Estimates from a network trained on simulations for real and hypothetical materials.

compound & space group & case & method & remark & acceptor level (0/1-) above E_v [eV] \\
\hline
C2O2F6 & #5 & B_C & ML-DD-RSH-CAM & further charges may be stable & 5.64 \\
B7Sb2H17C16Se2 & #2 & V_H & ML-HSE06 & further charges may be stable & 2.00 \\
wurtzite-stannite SnZnCu2S4 & - & Al_Zn & ML-HSE06 & further charges may be stable & 1.27 \\
Ba4SiN4 & #14 & N_i & ML-r²SCAN with HSE06 band edges & further charges may be stable & 1.28 \\
SrS & #225 & F_S & ML-r²SCAN+rVV10 with HSE06 band edges & further charges may be stable & 3.68 \\
Y2Ge2O7 & Fd-3m & Ta on Y's site & ML-r²SCAN with HSE06 band edges & further charges may be stable & 5.04 \\
RbSb2 & #12 & Ge_Sb & ML-r²SCAN+rVV10 with HSE06 band edges & further charges may be stable & 0.14 \\
Gd2OSF2 & #5 & V_O & ML-r²SCAN with HSE06 band edges & further charges may be stable & 3.80 \\
Ga3InN4 & #8 & S_N & ML-HSE06 & further charges may be stable & 2.57 \\
MgSO4·H2O & #15 & C_O & ML-r²SCAN with HSE06 band edges & further charges may be stable & 3.77 \\
AgNO3 & #161 & Te_Ag & ML-HSE06 & further charges may be stable & 2.71 \\
GaSb & #186 & Ni_Ga & ML-r²SCAN+rVV10 with HSE06 band edges & further charges may be stable & 0.09 \\
WAlAuO6 & #2 & O_i & ML-HSE06 & further charges may be stable & 2.17 \\
GaBiSe & #8 & V_Bi & ML-DD-RSH-CAM & further charges may be stable & 0.99 \\
AgSrAsO4 & #63 & Li_Sr & ML-r²SCAN with HSE06 band edges & further charges may be stable & 1.18 \\
Al8SbAs7 & #216 & Si_Sb & ML-HSE06 & further charges may be stable & 0.27 \\
ScGa10N11 & P4/n & Ga vacancy & ML-r²SCAN with HSE06 band edges & further charges may be stable & 1.46 \\
double perovskite NbDySr2O6 & - & vanadium at the Dy position & ML-DD-RSH-CAM & further charges may be stable; 4f levels left out & 4.29 \\
SnZnP2 & #112 & V_P & ML-DD-RSH-CAM & further charges may be stable & 0.93 \\
Si2Te3O & #156 & Te_Si & ML-HSE06 & further charges may be stable & 0.79 \\
MgAg2GeS4 & #82 & V_Mg & ML-r²SCAN with HSE06 band edges & further charges may be stable & 0.66 \\
HfCeO4 & #88 & C_O & ML-r²SCAN with HSE06 band edges & further charges may be stable & 2.68 \\
Tb3CuSnS7 & P63 & N on S's site & ML-DD-RSH-CAM & further charges may be stable; 4f levels left out & 1.41 \\
WRb2O4 & #12 & Sr_Rb & ML-r²SCAN with HSE06 band edges & further charges may be stable & 6.10 \\
GaAgSe2 & #122 & Mg_Ga & ML-r²SCAN with HSE06 band edges & further charges may be stable & 0.03 \\
CdSnP2 & I-42d & Be on Sn's site & ML-HSE06 & further charges may be stable & 0.12 \\
CuScO2 & R-3m & Mg on Sc's site & ML-HSE06 & further charges may be stable & 0.18 \\
orthorhombic CaGe2O5 & - & Al_Ge & ML-r²SCAN with HSE06 band edges & further charges may be stable & 1.50 \\
AsF5 & #87 & V_F & ML-DD-RSH-CAM & further charges may be stable & 8.57 \\
CaMgSi & Pnma & Fe on Mg's site & ML-DD-RSH-CAM & further charges may be stable & 0.19 \\
VCu3Se4 & #215 & As_Se & ML-HSE06 & further charges may be stable & 0.41 \\
Cu3GaIn2Se6 & C2 & Se vacancy & ML-HSE06 & further charges may be stable & 1.10 \\